Estimates, from a fitted model

# ML-estimated Debye temperature Θ_D [kelvins]; ML-estimated enthalpy of formation from the elements [eV/atom]; ML-estimated volume per atom [Å³]
BiOPbSe 171 -0.80 23.0
ScHoC2 463 -0.63 14.27
I2O7 275 -0.14 14.39
Ir3In2La 263 -0.48 19.62
GdSbPt 252 -1.27 23.6
Cr6YbGe6 437 -0.24 14.82
RhErCa3O6 463 -2.96 12.70
MnGe3Au 250 -0.09 17.53